Learned estimates of DFT results.

* S1 Se47 Si24(010) (P1, no. 1), from the bulk band edges: ML-r2SCAN E_vac − E_VBM 5.98 eV
* Cd1 Ge1 Se2(210) (I4/m, no. 87), from the bulk band edges: ML-HSE06 E_vac − E_VBM 5.59 eV
* Br8 Ca3 Na2(010) (C2/m, no. 12), from the bulk band edges: ML-r2SCAN+rVV10 E_vac − E_VBM 7.27 eV
* MgSiAs2 (I-42d), (110) surface, from the bulk band edges: ML-r2SCAN E_vac − E_VBM 5.28 eV
* Ni1 O4 Pb3(10-10) (R-3c, no. 167), from the bulk band edges: ML-r2SCAN+U E_vac − E_VBM 4.83 eV
* Au1 La1 Se3(10-2) (P2_1/m, no. 11), from the bulk band edges: ML-r2SCAN+rVV10 E_vac − E_VBM 5.42 eV
* Rb2PuCl5 (Pnma), (001) surface, from the bulk band edges: ML-r2SCAN+rVV10 E_vac − E_VBM 4.42 eV
* BaOF (C2/m), (11-2) surface, from the bulk band edges: ML-r2SCAN E_vac − E_VBM 4.38 eV
* K3 Li1 O8 S2(11-20) (P-3m1, no. 164), from the bulk band edges: ML-HSE06 E_vac − E_VBM 7.83 eV
* Bi2 O6 Pd1 Zr1(20-1) (C2, no. 5), from the bulk band edges: ML-HSE06 E_vac − E_VBM 5.45 eV
* Ag5 Bi1 Mg3 O3 Sn2 Te8(010) (P-1, no. 2), from the bulk band edges: ML-r2SCAN+rVV10 E_vac − E_VBM 5.18 eV
* F2 I3 In1 Rb2(113) (P4/mmm, no. 123), from the bulk band edges: ML-r2SCAN E_vac − E_VBM 6.04 eV
* Cr1 O6 Pt1 Ta1(210) (P4_2nm, no. 102), from the bulk band edges: ML-HSE06 E_vac − E_VBM 7.39 eV
* As1 Dy3 S6(001) (P2_1/m, no. 11), from the bulk band edges: ML-r2SCAN+rVV10 (remark: 4f levels left out) E_vac − E_VBM 6.01 eV
* CaScGaO4 (Pnma), (210) surface, from the bulk band edges: ML-r2SCAN E_vac − E_VBM 6.38 eV
* Al1 O5 Sc1 Si1(010) (Pna2_1, no. 33), from the bulk band edges: ML-HSE06 E_vac − E_VBM 9.49 eV